Calculated results with some random noise added

When the As_N-Ca_Ga complex in α-GaN is calculated with approximate HSE06 (remark: As_N–Ca_Ga can rearrange into a lower defect), the complex binding energy, As_N(+1) + Ca_Ga(+1) + h⁺ → As_N–Ca_Ga(+3) is 1.53 eV.
We ran approximate HSE06 on an oxygen vacancy beside silicon at a hafnium site in HfO2 (Pca21) and found that its charge-conserving binding energy for Si_Hf(-2) + v_O(0) → Si_Hf–v_O(-2) is 1.06 eV.
We ran approximate HSE06 on the Se-on-Si substitution and Se occupying one Si site on neighbouring sites in c-Si and found that its +2/+1 charge-state transition energy above the VBM is 0.65 eV.
When a B atom occupying a N site paired with a Be atom occupying a B site in h-BN (P63/mmc) is calculated with approximate HSE06, the binding energy of the pair in charge state -2 is -1.24 eV.